Machine-learning estimates, not calculations

compound, symmetry, case, theory, result
ferroelectric orthorhombic hafnium oxide, -, Fe_i-Sn_Hf associate, ML-estimated HSE, binding energy (positive if they attract) (between neutral defects) 0.25 eV
wurtzite GaN, P63mc, F on N's site next to Y on Ga's site, ML-HSE, binding energy (positive if they attract) (between neutral defects) 0.8 eV
diamond cubic Si, Fd-3m, interstitial F next to interstitial Ni, ML-estimated HSE, binding energy (positive if they attract) (F_i(-1) + Ni_i(0) → F_i–Ni_i(-1)) 0.36 eV